Estimated by a model fitted to DFT

When Lu<sub>2</sub>SiO<sub>5</sub>(10-1) with a ZrTe<sub>2</sub>(0001) overlayer is calculated with ML-estimated r2SCAN+rVV10 (remark: this method failed a lab check: work of separation), the work of interfacial separation is 0.29 J m-2.

When TiSi<sub>2</sub>(001) (Cmcm) with a Ru(10-10) overlayer is calculated with ML-estimated r2SCAN+rVV10, the work of interfacial separation is 5.1 J m-2.

When Zn<sub>2</sub>SnO<sub>4</sub>(101) [spinel (111)] with a TiSe<sub>2</sub>(0001) overlayer is calculated with ML-estimated r2SCAN+rVV10 (remark: this method failed a lab check: work of separation), the work of interfacial separation is 0.64 J m-2.

When SrNb<sub>4</sub>O<sub>6</sub>(001) with a Zr<sub>2</sub>InN(0001) overlayer is calculated with ML-estimated r2SCAN+rVV10, the work of interfacial separation is 2.48 J m-2.

When TiAl<sub>3</sub>(001) with a Ti<sub>2</sub>GaN(10-10) overlayer is calculated with ML-estimated r2SCAN+rVV10, the work of interfacial separation is 2.06 J m-2.

We ran ML-estimated r2SCAN+rVV10 on PdSe<sub>2</sub>(001) with a RbLuO<sub>2</sub>(0001) overlayer and found that its work of interfacial separation is 0.42 J m-2.

When BaSe(100) with a NdPt<sub>2</sub>(100) overlayer is calculated with ML-estimated r2SCAN+rVV10 (remark: this method failed a lab check: work of separation), the work of interfacial separation is 1.11 J m-2.

We ran ML-estimated r2SCAN+rVV10 on Ba<sub>3</sub>P<sub>2</sub>O<sub>8</sub>(0001) with a DyH<sub>2</sub>(111) overlayer (remark: this method failed a lab check: work of separation) and found that its work of interfacial separation is 0.34 J m-2.

We ran ML-estimated r2SCAN+rVV10 on AlGaN<sub>2</sub>(010) [wurtzite (10-10)] with a TaMoN(001) overlayer (remark: this method failed a lab check: work of separation) and found that its work of interfacial separation is 1.94 J m-2.

We ran ML-estimated r2SCAN+rVV10 on Sr<sub>3</sub>Ti<sub>2</sub>O<sub>7</sub>(001) with an IrGe(001) overlayer (remark: this method failed a lab check: work of separation) and found that its work of interfacial separation is 1.06 J m-2.

When MgF<sub>2</sub>(110) with a Nb<sub>5</sub>B<sub>6</sub>(010) overlayer is calculated with ML-estimated r2SCAN+rVV10 (remark: this method failed a lab check: work of separation), the work of interfacial separation is 0.96 J m-2.

We ran ML-estimated r2SCAN+rVV10 on KH(100) with a CoGa(110) overlayer (remark: this method failed a lab check: work of separation) and found that its work of interfacial separation is 0.53 J m-2.

When Fe<sub>4</sub>N(111) with a Bi(0001) overlayer is calculated with ML-estimated r2SCAN+rVV10, the work of interfacial separation is 1.97 J m-2.

When ScPtSb(110) with a RuO<sub>2</sub>(110) overlayer is calculated with ML-estimated r2SCAN+rVV10 (remark: this method failed a lab check: work of separation), the work of interfacial separation is 2.83 J m-2.

We ran ML-estimated r2SCAN+rVV10 on Ag<sub>2</sub>SeO<sub>4</sub>(011) with a SrP(10-10) overlayer and found that its work of interfacial separation is 1.89 J m-2.

When SrAl<sub>4</sub>O<sub>7</sub>(001) with a ZrRu(110) overlayer is calculated with ML-estimated r2SCAN+rVV10 (remark: this method failed a lab check: work of separation), the work of interfacial separation is 2.37 J m-2.

We ran ML-estimated r2SCAN+rVV10 on CsPbCl<sub>3</sub>(110) with an YbSi<sub>2</sub>(10-11) overlayer (remark: this method failed a lab check: work of separation) and found that its work of interfacial separation is 0.46 J m-2.

We ran ML-estimated r2SCAN+rVV10 on Cu<sub>3</sub>VS<sub>4</sub>(110) with a Na<sub>2</sub>PtO<sub>2</sub>(011) overlayer and found that its work of interfacial separation is 1.05 J m-2.

We ran ML-estimated r2SCAN+rVV10 on P63/mmc Hf(0001) on Pnma SrRuO3(010) and found that its work of interfacial separation is 6.02 J m-2.

We ran ML-estimated r2SCAN+rVV10 on K2PtCl4(111) covered by Y6WO12(01-12) and found that its work of interfacial separation is 0.6 J m-2.

We ran ML-estimated r2SCAN+rVV10 on HfSiO<sub>4</sub>(100) with a SrTl(111) overlayer (remark: this method failed a lab check: work of separation) and found that its work of interfacial separation is 0.97 J m-2.

When V<sub>2</sub>AlC(10-10) with a Sn(100) overlayer is calculated with ML-estimated r2SCAN+rVV10, the work of interfacial separation is 1.67 J m-2.

When NdPt<sub>2</sub>(100) with a Ta<sub>2</sub>C(0001) overlayer is calculated with ML-estimated r2SCAN+rVV10, the work of interfacial separation is 4.26 J m-2.

When hexagonal Co(0001) with a NbP(001) overlayer is calculated with ML-estimated r2SCAN+rVV10, the work of interfacial separation is 4.26 J m-2.